Learned estimates of DFT results for real and hypothetical materials (not first-principles results).

With ML-r²SCAN+rVV10 with HSE06 band edges, we obtain for BAs(110) with a SrGa₄(101) overlayer (remark: this method failed a lab check) an electron barrier of 1.45 eV. Calculations on Fm-3m TaN(100) on Pbca PdS2(001) with ML-r²SCAN+rVV10 with HSE06 band edges (remark: this method failed a lab check) yield an electron barrier of 0.35 eV. With ML-r²SCAN+rVV10 with HSE06 band edges, we obtain for Ca₃SnO(110) with a NiSi₂(110) overlayer (remark: this method failed a lab check) an electron barrier of 0.66 eV. With ML-r²SCAN+rVV10 with HSE06 band edges, we obtain for cubic HfO₂(110) with a Bi₄Se₃(0001) overlayer (remark: this method failed a lab check) an electron barrier of 3.13 eV. Calculations on ZnF₂(110) with a Ta₂Se(001) overlayer with ML-r²SCAN+rVV10 with HSE06 band edges (remark: this method failed a lab check) yield an electron barrier of 0.35 eV. Calculations on BeO₂H₂(011) with a Pd(111) overlayer with ML-r²SCAN+rVV10 with HSE06 band edges (remark: this method failed a lab check) yield an electron barrier of 3.36 eV. With ML-r²SCAN+rVV10 with HSE06 band edges, we obtain for MgF₂(100) with a MoC(10-10) overlayer (remark: this method failed a lab check) an electron barrier of 3.88 eV. With ML-r²SCAN+rVV10 with HSE06 band edges, we obtain for Pm-3m MgAg(110) on Pm-3m LaAlO3(110) (remark: this method failed a lab check) an electron barrier of 0.61 eV. Calculations on InGaZnO₄(11-20) with a Ni₂In₃(0001) overlayer with ML-r²SCAN+rVV10 with HSE06 band edges (remark: this method failed a lab check) yield an electron barrier of 0.21 eV. With ML-r²SCAN+rVV10 with HSE06 band edges, we obtain for CuPN₂(110) with a Hf₃Si₂(100) overlayer (remark: this method failed a lab check) an electron barrier of 1.95 eV. With ML-r²SCAN+rVV10 with HSE06 band edges, we obtain for Fm-3m CoSi2(111) on I41/a SrMoO4(101), fit 3 (remark: this method failed a lab check) an electron barrier of 1.16 eV. With ML-r²SCAN+rVV10 with HSE06 band edges, we obtain for P42/mnm MoO2(100) on I4/mmm Bi2O2Te(101) (remark: this method failed a lab check) an electron barrier of 0.20 eV. Calculations on PtS₂(0001) with a K(100) overlayer with ML-r²SCAN+rVV10 with HSE06 band edges (remark: this method failed a lab check) yield an electron barrier of 0.49 eV. Calculations on NaInS₂(10-14) with a CuAl₂(110) overlayer with ML-r²SCAN+rVV10 with HSE06 band edges (remark: this method failed a lab check) yield an electron barrier of 0.30 eV. With ML-r²SCAN+rVV10 with HSE06 band edges, we obtain for rhombohedral InSe(0001) with a Mo₂N(001) overlayer (remark: this method failed a lab check) an electron barrier of 0.16 eV. With ML-r²SCAN+rVV10 with HSE06 band edges, we obtain for MgTa₂O₆(100) with an Al(111) overlayer (remark: this method failed a lab check) an electron barrier of 0.37 eV. Calculations on As₂Te₃(001) with a Ta(110) overlayer with ML-r²SCAN+rVV10 with HSE06 band edges (remark: this method failed a lab check) yield an electron barrier of 0.10 eV. With ML-r²SCAN+rVV10 with HSE06 band edges, we obtain for Fm-3m Au(100) on I4/mmm KrF2(112) (remark: this method failed a lab check) an electron barrier of 0.94 eV. Calculations on GdScO₃(110) with a V₂B₃(111) overlayer with ML-r²SCAN+rVV10 with HSE06 band edges (remark: this method failed a lab check; 4f levels left out) yield an electron barrier of 2.75 eV. With ML-r²SCAN+rVV10 with HSE06 band edges, we obtain for Fm-3m Pd(111) on Fm-3m AgBr(100) (remark: this method failed a lab check) an electron barrier of 1.02 eV. With ML-r²SCAN+rVV10 with HSE06 band edges, we obtain for K₂PtS₂(011) with a PrCd(100) overlayer (remark: this method failed a lab check; 4f levels left out) an electron barrier of 0.30 eV. With ML-r²SCAN+rVV10 with HSE06 band edges, we obtain for SnO(001) with an Al(110) overlayer (remark: this method failed a lab check) an electron barrier of -0.17 eV. With ML-r²SCAN+rVV10 with HSE06 band edges, we obtain for cubic HfO₂(110) with an YSe(100) overlayer (remark: this method failed a lab check) an electron barrier of 0.73 eV. Calculations on MgS(100) with a SrPd₂(110) overlayer with ML-r²SCAN+rVV10 with HSE06 band edges (remark: this method failed a lab check) yield an electron barrier of 1.33 eV.